Compound, Space group, Method, IR intensity of the most intense mode [km/mol]
Cs3 F7 Sn1, Cm, ML-DFT (r2SCAN), 347
Mg2 O4 S2, P222_1, ML-DFT (r2SCAN), 411
F3 Sc1, R-3c, ML-DFT (r2SCAN), 1018
In4 Mg3 Se9, C2, ML-r2SCAN+rVV10 and r2SCAN, 492
Ga1 I1 O3 Te1, P2_1/c, ML-DFT (r2SCAN), 946
Cs1 K2 O4 Re1, I-4, ML-DFT (r2SCAN), 1657
O13 P4 Sr3, P-1, ML-DFT (r2SCAN), 1647
Ba1 F4 Mn1, I4_1/a, ML-r2SCAN+U and HSE06, 488